Estimates, from a fitted model

ML-estimated volume per atom [Å³]
orthorhombic Bi₂Dy₂O₈Ti (Pbcn, #60) = 13.86
Cu₂O₄Si = 10.56
orthorhombic B₆N₃V₇ (Cmmm, #65) = 8.60
TaOs = 15.85
Ca₄Dy₄O₁₅PtZn₃ = 12.79
AlB₄Cl₃H₄N₂ = 14.81
H₁₇Ho₂ = 8.21
CeCl₃Lu₃O₅ = 16.57
CoGdTe₃ = 25.7
Ba₃GaNa₃P₄ = 27.6
GaC₅O₂N₇H₅ = 12.19
Mn₂O₆V = 10.47
Ba₂O₅PrSr = 18.25
BrCsO₃Os = 23.5
B₂BaEu₂O₆ = 14.32
Co₄Lu₂RhSiTa = 14.79
FHNaO₃P = 12.24
CuGe₄O₁₀Sr = 13.15
Ca₀.₃₈Sr₀.₃₁Ba₀.₃₁Br₀.₁F₁.₉ = 16.28
BN₄NaO₈ = 12.23
monoclinic CoH₃N₈NaO₂Te₅ (C2/c, #15) = 17.57
TbPt2Ge2 = 18.13
La1.98Ho0.02Co2Se2O3 = 16.90
monoclinic Cs₂H₆O₁₀P (P2₁/c, #14) = 13.79